# A fitted model's guesses for materials that may not exist

Formula & Space group & Functional & Remark & Result \\
\hline
CuZn(110) bonded to Mg$_2$SiO$_4$(100) & - & ML-r2SCAN+rVV10 & - & equilibrium interfacial distance d$_0$ 2.21 Å \\
Ba2NiPt & P21/m & ML-r2SCAN & - & worst-axis ρ$_{0λ}$ 72 ×10⁻¹⁶ Ω m² \\
Sr$_2$MgH$_6$ & P$\bar{3}$m1 & ML-r2SCAN+rVV10 shifted to the HSE06 gap & - & coefficient of direct absorption for 589 nm light 0.0 per μm \\
CaDy2Y36Ni18 & Cm & ML-r2SCAN & 4f moments left out & spin polarization of the current 0 % \\